According to ML-r2SCAN+rVV10, C20H15ClO3S (P2_1) has a predicted electronic band gap of 2.98 eV. According to ML-r2SCAN+U, Na3TlO3 (P-1) has a predicted electronic band gap of 1.41 eV.